* C6H5O4F3 (P21/c): ML-r2SCAN+rVV10 formation energy -0.87 eV/atom
* triclinic CaGeMg3N4 (P-1): ML-hybrid DFT (HSE06) formation energy -0.71 eV/atom
* tetragonal HfSeSn (P4/nmm): ML-r2SCAN+rVV10 formation energy -0.80 eV/atom
* rhombohedral Ba8C8F2Hf (R-3m): ML-r2SCAN+rVV10 formation energy -0.77 eV/atom